Estimates for ideal, clean interfaces

Co2MnSi(111)/FeSe2(010) | surrogate r2SCAN+rVV10 (remark: this method failed a lab check: work of separation) | work of separation: 2.41 J/m²
TaS3(10-2)/BaSe(100) | surrogate r2SCAN+rVV10 (remark: this method failed a lab check: work of separation) | work of separation: 0.29 J/m²
NbTe4(100)/P2O5(100) | surrogate r2SCAN+rVV10 (remark: this method failed a lab check: work of separation) | work of separation: 0.19 J/m²
ZrSi2(010)/NiB(110) | surrogate r2SCAN+rVV10 | work of separation: 3.57 J/m²
BaPd(010)/tetragonal MoO2(100) | surrogate r2SCAN+rVV10 | work of separation: 1.51 J/m²
SrGa4O7(100)/WS2(0001) | surrogate r2SCAN+rVV10 | work of separation: 0.32 J/m²
MgGeP2(110)/BaCu2S2(100) | surrogate r2SCAN+rVV10 | work of separation: 1.36 J/m²
P4/nmm LaSF(001) on P42/mnm TiO2(100) | surrogate r2SCAN+rVV10 | work of separation: 0.35 J/m²
CuSe2(101)/Pd13Te3(100) | surrogate r2SCAN+rVV10 | work of separation: 1.86 J/m²
Fm-3m ThP(100) on P63/mmc Os(0001) | surrogate r2SCAN+rVV10 | work of separation: 3.21 J/m²
Mo(111)/Ni2Si(100) | surrogate r2SCAN+rVV10 | work of separation: 4.75 J/m²
I41/amd Mo2N(101) on Pm-3m Ti3AlN(110) | surrogate r2SCAN+rVV10 | work of separation: 5.05 J/m²